Estimated by a model fitted to DFT

| compound | space group | case | functional | result |
|---|---|---|---|---|
| HfO2 | Pca21 | Se on O's site next to Sr on Hf's site | estimated HSE | binding energy (positive if they attract) (Fermi level at the host's own trapped hole's level) 1.27 eV |
| 3C-SiC | F-43m | (Zr<sub>C</sub> + B<sub>C</sub>) complex | ML-HSE | binding energy (positive if they attract) (Fermi level at mid-gap) 1.08 eV |